Provenance: each value below was estimated by a machine-learned model emulating the named method, and none was calculated or measured. Some random noise has been added.

ML-estimated DFT-r2SCAN interfacial work of separation for Sb(0001)/TaN-terminated ε-TaN-type TaN(11-21) with 1.2e15 atoms/cm² of O between film and substrate (remark: not checked against measurements): about 0.1 J m⁻².
For the work of adhesion (energy per area to part the interface into relaxed surfaces, leaving the impurity where the energy is lower) of TiN(110) covered first with O at an areal density of 11.2 nm^-2 and then with W(110) (remark: not checked against measurements), ML-estimated DFT-r2SCAN yields 2.1 J m⁻².
The ML-estimated DFT-r2SCAN number for the relaxed separation work (lower of the values for leaving the impurity on the film or on the substrate) of LaScO3(010) coated with Mo(110), with S at an areal density of 10.7 nm^-2 at the boundary (remark: not checked against measurements) is 0.55 J m⁻².
With the ML-estimated DFT-r2SCAN functional, the work of separation for the W(110)/B-terminated Mo2B(001) junction incorporating a sheet density of 4.9e14 Zr atoms per cm² (remark: not checked against measurements) works out to 2.26 J m⁻².
In ML-estimated r²SCAN+rVV10, the work of separation after relaxation associated with an interface holding H at a dose of 3.1e14 cm^-2 between Pt(001) and RuO2(110) (remark: this method has passed no lab check, and failed one on pairs that react) is 1.7 J m⁻².
System: the Sc(0001)/Ta-terminated Ta2B(001) junction incorporating S at 11.0 atoms per nm² (remark: not checked against measurements); functional: ML-estimated DFT-r2SCAN; relaxed work of adhesion: 2.9 J m⁻².
The ML-estimated r²SCAN+rVV10 work of adhesion (energy per area to part the interface into relaxed surfaces, leaving the impurity where the energy is lower) for Y2SiO5(001) coated with Cr(110), with an amount of Mg equivalent to 2/3 ML at the boundary (remark: this method failed a lab check: a work of adhesion's change between two substrates) is about 1.13 J m⁻².
Note that the ML-estimated DFT-r2SCAN work of separation (relaxed separated slabs minus the joined interface, per unit area, with the impurity on its preferred side) for a layer of In(101) on a substrate of TeO2(101) with N at a dose of 5.8e14 cm^-2 sandwiched between them (remark: not checked against measurements) is 0.15 J m⁻².
The relaxed film-substrate work of separation obtained with ML-estimated r²SCAN+rVV10 for a film of Rh(001) on Ti2N(111) with 2.3 P atoms per square nanometre at the interface (remark: this method has passed no lab check, and failed one on pairs that react) is about 4.0 J m⁻².
Next is the In(101)/NiSi2(110) junction incorporating 0.90 ML of C (remark: not checked against measurements), where ML-estimated DFT-r2SCAN puts the work of separation (relaxed, with the impurity staying on whichever surface gives the lower energy) at 0.73 J m⁻².
For a layer of Pd(001) on a substrate of TaN-terminated tungsten carbide-type TaN(10-11) with N at 11.1 atoms per nm² sandwiched between them (remark: this method has passed no lab check, and failed one on pairs that react), the impurity-modified work of separation expected from ML-estimated r²SCAN+rVV10 is 1.55 J m⁻².
Q: What is the ML-estimated r²SCAN+rVV10 interfacial work of separation for In(101)/Si2N2O(010) with B at 10.5 atoms per nm² between film and substrate (remark: this method failed its lab check)? A: 0.8 J m⁻².
Checked the ML-estimated DFT-r2SCAN work of separation after relaxation for a layer of Mo(110) on a substrate of La2SiO5(100) with 11.4 Zr atoms per square nanometre sandwiched between them (remark: not checked against measurements) and got 1.1 J m⁻².
For the Ni(001)/N-terminated ε-TaN-type TaN(11-21) interface after the addition of F at a coverage of 0.53 ML (remark: this method has passed no lab check, and failed one on pairs that react), the ML-estimated r²SCAN+rVV10 relaxed separation work (lower of the values for leaving the impurity on the film or on the substrate) is about 1.0 J m⁻².
